Q: What does ML-r2SCAN+rVV10 give for indium(101)/silicon nitride (101̄0) (α-silicon nitride type) (remark: this method failed a lab check)?
A: The ideal work of separation is 1.50 J/m2.

Q: What does ML-r2SCAN+rVV10 give for Pb(111) on Sn-ended SrSnO3(010) (orthorhombic perovskite structure) (remark: this method failed a lab check)?
A: The ideal work of separation is 0.89 J/m2.

Q: What does ML-r2SCAN+rVV10 give for copper(001)/orthorhombic perovskite-type strontium hafnate (001) (remark: this method failed a lab check)?
A: The ideal work of separation is 1.27 J/m2.

Task: estimate the ML-r2SCAN+rVV10 result for palladium(111)/rock salt-type titanium carbide (001) (remark: this method failed a lab check).
Answer: ideal work of separation 3.21 J/m2

Task: estimate the ML-r2SCAN+rVV10 result for thallium(0001)/wolframite-type indium tantalate (1̄11) (remark: this method failed a lab check).
Answer: ideal work of separation 0.63 J/m2

Task: estimate the ML-r2SCAN+rVV10 result for Cu(001) on TiSi(001) (FeB structure) (remark: this method failed a lab check).
Answer: ideal work of separation 3.08 J/m2

Q: What does ML-r2SCAN+rVV10 give for beryllium(0001)/Ta-terminated tantalum nitride (0001) (ε-TaN type) (remark: this method failed a lab check)?
A: The ideal work of separation is 5.15 J/m2.

Task: estimate the ML-r2SCAN+rVV10 result for iridium(111)/Mo-terminated A15-type trimolybdenum silicide (110) (remark: this method failed a lab check).
Answer: ideal work of separation 5.31 J/m2

Task: estimate the ML-r2SCAN+rVV10 result for cerium(111)/Nb-terminated aluminium diboride-type niobium diboride (0001) (remark: this method failed a lab check).
Answer: ideal work of separation 3.54 J/m2

Q: What does ML-r2SCAN+rVV10 give for cobalt aluminide (110)/rock salt-type titanium nitride (001) (remark: this method failed a lab check)?
A: The ideal work of separation is 2.13 J/m2.

Q: What does ML-r2SCAN+rVV10 give for CuZn(110) on SnO2(110) (rutile structure) (remark: this method failed a lab check)?
A: The ideal work of separation is 1.53 J/m2.

Q: What does ML-r2SCAN+rVV10 give for iridium(111)/Ti-terminated 211 MAX-type Ti₂SC(0001) (remark: this method failed a lab check)?
A: The ideal work of separation is 6.02 J/m2.

Task: estimate the ML-r2SCAN+rVV10 result for CuPd(110)/Zr-terminated 211 MAX-type zirconium tin carbide (0001) (remark: this method failed a lab check).
Answer: ideal work of separation 4.56 J/m2

Q: What does ML-r2SCAN+rVV10 give for vanadium(110)/spinel-type magnesium gallate (001) (remark: this method failed a lab check)?
A: The ideal work of separation is 1.99 J/m2.

Task: estimate the ML-r2SCAN+rVV10 result for titanium nitride (001)/scheelite-type calcium tungstate (112) (remark: this method failed a lab check).
Answer: ideal work of separation 0.83 J/m2

Q: What does ML-r2SCAN+rVV10 give for nickel(111)/Al-terminated 211 MAX-type Ti₂AlC(0001) (remark: this method failed a lab check)?
A: The ideal work of separation is 4.23 J/m2.

Q: What does ML-r2SCAN+rVV10 give for gallium(010)/ruthenium diboride-type ruthenium diboride (110) (remark: this method failed a lab check)?
A: The ideal work of separation is 2.60 J/m2.

Q: What does ML-r2SCAN+rVV10 give for vanadium(110)/CuAl2-type ditungsten boride (101) (remark: this method failed a lab check)?
A: The ideal work of separation is 5.64 J/m2.

Q: What does ML-r2SCAN+rVV10 give for CuAu(101)/fluorite-type thorium dioxide (111) (remark: this method failed a lab check)?
A: The ideal work of separation is 0.89 J/m2.

Task: estimate the ML-r2SCAN+rVV10 result for scandium trialuminide (111)/orthorhombic perovskite-type lanthanum scandate (001) (remark: this method failed a lab check).
Answer: ideal work of separation 1.39 J/m2

Q: What does ML-r2SCAN+rVV10 give for nickel monoaluminide (110)/TaN-terminated tantalum nitride (112̄1) (ε-TaN type) (remark: this method failed a lab check)?
A: The ideal work of separation is 2.71 J/m2.

Q: What does ML-r2SCAN+rVV10 give for scandium trialuminide (111)/fluorite-type ceria(111) (remark: this method failed a lab check)?
A: The ideal work of separation is 1.89 J/m2.

Q: What does ML-r2SCAN+rVV10 give for Hf(0001) on KCl(110) (rock salt structure) (remark: this method failed a lab check)?
A: The ideal work of separation is 0.60 J/m2.

Q: What does ML-r2SCAN+rVV10 give for copper(111)/berlinite-type gallium phosphate (011̄2) (remark: this method failed a lab check)?
A: The ideal work of separation is 0.87 J/m2.